ML estimates for possibly hypothetical materials:

GaO2 (C2/c)
functional: ML-DFT (r2SCAN)
electronic permittivity: 3.4